Surrogate-model predictions

Task: estimate the ML-estimated HSE06 result for substitutional Nb on the Hf sublattice beside C replacing a Hf atom in monoclinic HfO2 (remark: shallow levels aren't counted).
Answer: energy of the +3/+2 transition above the valence band top 0.26 eV